Surrogate-model predictions for materials that may not exist (not first-principles results)

With ML-r²SCAN+U, we obtain for Bi2NiRuO6 (space group P21/c) (at 300 K) a phonon thermal conductivity of the isotopically pure crystal of 2.81 W m-1 K-1.